crystal & space group & case & method & remark & result \\
\hline
junction between β-Al1.5In0.5O3 and β-Al1.25Ga0.75O3, strained to β-Ga2O3 (001) & - & - & an ML model of a dielectric-dependent hybrid with spin–orbit coupling & this method failed a lab check & valence band offset of β-Al1.5In0.5O3 with respect to β-Al1.25Ga0.75O3 -0.06 eV \\
tetragonal Nb2Zr & I4/mcm & niobium vacancy hopping, path: the easiest & ML-r²SCAN on a learned potential's paths & - & migration energy ΔEm 0.43 eV \\